A fitted model's guesses for real and hypothetical materials

Within ML-r²SCAN+rVV10, CuInSn3S8 (R3m) is found to have a predicted minimum direct band gap of 0.5 eV. Within ML-r²SCAN+U, Mg4V3O7 (R-3) is found to have a predicted minimum direct band gap of 2.6 eV. the potassium indium telluride KIn5Te8 (C2/m) was studied in ML-HSE06, where its predicted minimum direct band gap equals 1.1 eV. Mg3Sc2Be3Rh2O12 (C2/c) was studied in ML-r2SCAN, where its predicted minimum direct band gap equals 2.0 eV.